Machine-learning estimates, not calculations

| Compound | Space group | System | Functional | Remark | Result |
|---|---|---|---|---|---|
| 4H-SiC | - | diffusing Ta interstitials in charge state +4 | ML-predicted r2SCAN | - | diffusion barrier 2.21 eV |
| beta-Ga2O3 | - | nearest-neighbor pair of Sn substituting for Ga and a Mo atom occupying a Ga site | ML-predicted HSE06 | - | binding energy for E_F pinned at the conduction band's bottom -0.03 eV |
| m-ZrO2 | - | Fe on Zr's site next to Sr on Zr's site | surrogate HSE06 | - | binding energy (positive if they attract) (between neutral defects) 0.94 eV |
| wurtzite GaN | - | Te_N-Ga_i pair | ML-HSE06 | - | binding energy in the neutral charge state 0.09 eV |
| Si-I | - | Pt replacing a Si atom paired with an extra, interstitial Mn atom | ML-estimated HSE06 | - | binding energy of the pair in charge state -1 1.46 eV |
| monoclinic HfO2 | - | F_i-Mn_i complex | ML-HSE06 | - | energy gain upon F_i(-1) + Mn_i(0) → F_i–Mn_i(-1) 0.29 eV |
| GeO2 | - | C interstitial in the -2 charge state, α-quartz | ML-predicted r2SCAN | - | migration barrier 1.77 eV |
| alpha-Al2O3 | R-3c | Te-on-O substitution in the first coordination shell of the O vacancy | ML-predicted HSE06 | shallow levels aren't counted | transition level for 0/-1 relative to the VBM 7.34 eV |
| wurtzite AlN | - | Br on N's site next to P on Al's site | ML-estimated HSE06 | - | binding energy (positive if they attract) (Br_N(+2) + P_Al(0) → Br_N–P_Al(+2)) 1.29 eV |
| hexagonal BN | - | Si_B-Cu_i complex | surrogate HSE06 | shallow levels aren't counted | ε(+1/0) referenced to the valence band edge 2.5 eV |